Note: every value here is a machine-learned estimate of the named method's result; none was calculated or measured. Some random noise has been added.

Note that the estimated HSE pairing energy for neutral defects (energy cost of separating the pair) for Au on Ga's site next to interstitial Sc in wurtzite GaN (P63mc) is 5.0 eV.
The value we adopt for the estimated r²SCAN minimum segregation energy (interface minus semiconductor interior, at the most favourable site) of the Os (hcp)/Si(110) interface with the Nb_i defect (remark: an idealized interface) is -1.9 eV.
As for the F_i defect at the boundary between Si(111) and a film of ScSi (CrB type) (remark: an idealized interface), the segregation energy (dopant energy at the best interface site minus that inside the semiconductor) with estimated r²SCAN comes out at about -2.3 eV.
Result for a substitutional gallium atom in the interfacial region of Be/SiGe(001) (remark: an idealized interface), estimated r²SCAN level, segregation energy (negative when the best interface site is more stable than a site inside the semiconductor): about 0.0 eV.
What does estimated HSE give for the complex binding energy (positive if bound) for neutral defects of the Cd_Si–Al_i center in diamond cubic Si? 1.8 eV.
According to estimated r2SCAN+rVV10, the relaxed separation energy per unit area for Ag(111)/La2SiO5(-101) with 8.3e14 sulfur atoms per square centimetre between film and substrate (remark: this method failed a lab check: a work of adhesion's change between two substrates) equals 0.5 J m⁻².
